All values below are estimates from a machine-learned model of what the named method would give, not calculations or measurements. Some random noise has been added.

Method: ML-estimated HSE06; property: association energy (energy released on pairing, with all species neutral); structure: the first-neighbour pair formed by substitutional Ni on the B site and one Sc atom in an interstitial position in bulk hexagonal BN; value: 4.6 eV.
With the ML-estimated HSE06 functional, the binding energy (neutral pair relative to its separate neutral parts, positive if bound) for the nearest-neighbour pair of Se at a site normally held by Sb and a vacancy left by a missing Ga atom in GaSb (F-43m) works out to 1.5 eV.
The ML-estimated HSE06 number for the binding energy (cost of moving the two defects far apart, all species neutral) of an extra Pt atom between lattice sites in the first coordination shell of Ta at a site normally held by Hf in HfSiO4 is 1.2 eV.
As for wurtzite GaN with Sb at a site normally held by N sitting right next to C on the Ga sublattice, the pair stabilization energy (energy saved by combining two neutral defects into a neutral complex) with ML-estimated HSE06 comes out at 2.02 eV.
Next is the nearest-neighbour pair of one S atom in place of a host As atom and the H interstitial in GaAs (F-43m), where ML-estimated HSE06 puts the neutral-pair binding energy (positive when the pair is more stable than its separate neutral parts) at 0.8 eV.
The binding energy (drop in energy from two distant neutral defects to one neutral pair) for Au on the Ga sublattice as a nearest neighbour of Li substituting for In in InGaAs2, according to ML-estimated HSE06, is 0.0 eV.
At the ML-estimated HSE06 level, the neutral complex binding energy for AlAs (F-43m) containing Ru at a site normally held by Al and a single Ca atom replacing Al as nearest neighbours is 0.0 eV.
